Estimates, from a fitted model

# ML-estimated lattice part of the thermal conductivity [W/(m K)]; ML-estimated thermal conductivity [W/(m K)]; ML-estimated energy of formation [eV/atom]; ML-estimated compression modulus [GPa]; ML-estimated Debye temperature [K]
SiAsTe₃, 0.97 0.95 -0.11 32 190
Cs₂AsSe₃, 0.456 0.62 -0.92 12 120
Ba₆Co₂₅Se₂₇, 1.99 1.21 -0.69 56 240
Pr₀.₉₁FeOs₃Sb₁₁.₉₇, 1.40 1.58 -0.22 110 270
GaAs₀.₅₄Bi₀.₄₆, 6.1 6.3 -0.21 65 240
SrCd2N2, 5.5 6.8 -0.28 100 350
TiSeS₀.₉₅O₀.₀₅, 1.64 3.09 -1.36 41 260
NiSi₆Fe, 9.4 11.3 -0.24 140 630
Lu₂FeAl₃, 5.3 5.7 -0.46 100 340
ErNiP, 6.4 13.3 -1.25 120 350
In₂SnSe₄, 0.78 0.68 -0.55 40 190
Ag3GeP7, 1.74 1.56 -0.09 69 320
Ba3Ni6Mn3As8, 2.82 9.6 -0.64 64 250
CoGe2S4, 6.9 3.24 -0.49 36 270
GaBBi2 (I-42d), 10.1 9.6 0.23 64 210
ZrSnSe₀.₀₅Te₀.₉₅ (P4/nmm), 4.29 11.8 -0.87 90 300
Pr₀.₇₂La₀.₁₈Fe₄Sb₁₂, 1.23 1.57 -0.22 90 300
CrSeTe3, 1.73 1.33 -0.26 39 190
InAs₀.₉₇P₀.₀₃ (F4̄3m), 15.6 13.6 -0.30 59 250
Ca5In2Bi6, 0.86 10.2 -0.69 38 150
TaFeSn, 5.9 10.4 -0.08 150 320
NdCo₁.₀₂₆Rh₀.₆₈₄As₂, 3.87 8.2 -0.88 90 280
Al₅InAs₆, 20.1 13.1 -0.54 72 350
TlZnSb, 1.19 5.8 -0.07 34 150
ordered Cs₀.₅Rb₀.₅GeSe₄, 0.63 0.59 -0.62 15 150
Sb₂RuC (Im3̄), 6.3 12.0 0.07 130 310
GeSbO₃, 3.76 3.92 -1.62 35 300
Yb₀.₉₄Ru₃.₇Os₀.₃Sb₁₂.₀₇, 1.43 1.78 -0.31 100 260
BaCaP, 2.31 1.93 -1.05 37 240
NdPRh, 4.26 7.6 -1.30 130 270
Na₅Gd₃Co₂₄Au₂, 4.35 13.7 -0.02 110 300
Ho₀.₁₅Sc₁.₈₅Se₃, 2.16 1.76 -1.90 58 290